Estimated by a model fitted to DFT

Task: estimate the ML-predicted r2SCAN+rVV10 result for the PrPt2 (100)/LiCl (100) interface (remark: this method failed a lab check: work of separation).
Answer: work of separation 0.6 J m-2

Q: What does ML-predicted r2SCAN+rVV10 give for the Nb4N5 (100)/Mg (10-10) interface?
A: The work of separation is 1.9 J m-2.

Task: estimate the ML-predicted r2SCAN+rVV10 result for P6/mmm YB2(11-20) on Cmcm Y3Ge4(001).
Answer: work of separation 2.2 J m-2

Q: What does ML-predicted r2SCAN+rVV10 give for the MoO3 (100)/InS (010) interface?
A: The work of separation is 0.4 J m-2.

Q: What does ML-predicted r2SCAN+rVV10 give for the Nb2O5 (100)–Y (0001) interface (remark: this method failed a lab check: a work of adhesion's change between two substrates)?
A: The work of separation is 3.8 J m-2.

Q: What does ML-predicted r2SCAN+rVV10 give for the KMgF3 (110)–Ce (001) interface (remark: this method failed a lab check: a work of adhesion's change between two substrates)?
A: The work of separation is 0.9 J m-2.

Task: estimate the ML-predicted r2SCAN+rVV10 result for the NbPd3 (001)/Ni3Sn4 (001) interface.
Answer: work of separation 3.3 J m-2

Q: What does ML-predicted r2SCAN+rVV10 give for Fm-3m Rh(100) on Pnnm RuAs2(101) (remark: this method failed a lab check: work of separation)?
A: The work of separation is 3.7 J m-2.

Q: What does ML-predicted r2SCAN+rVV10 give for the TiRe (110)/Ni3N (0001) interface?
A: The work of separation is 5.6 J m-2.

Task: estimate the ML-predicted r2SCAN+rVV10 result for P63/mmc Ti2GaN(0001) on P63/mmc Ta3AlC2(0001).
Answer: work of separation 5.8 J m-2

Task: estimate the ML-predicted r2SCAN+rVV10 result for Fddd TiSi2(001) on F-43m CuI(110) (remark: this method failed a lab check: work of separation).
Answer: work of separation 1.3 J m-2

Task: estimate the ML-predicted r2SCAN+rVV10 result for the PbF2 (111)/PbSe (111) interface.
Answer: work of separation 0.4 J m-2

Q: What does ML-predicted r2SCAN+rVV10 give for Fm-3m VH2(111) on Im-3m Cr(100)?
A: The work of separation is 3.1 J m-2.

Task: estimate the ML-predicted r2SCAN+rVV10 result for the Pm (0001)/TiRu (111) interface.
Answer: work of separation 3.6 J m-2

Task: estimate the ML-predicted r2SCAN+rVV10 result for P41212 SiO2(101) on Fm-3m SrCl2(111).
Answer: work of separation 1.7 J m-2

Q: What does ML-predicted r2SCAN+rVV10 give for the ZrTe (10-10)/NiSb (10-10) interface?
A: The work of separation is 0.6 J m-2.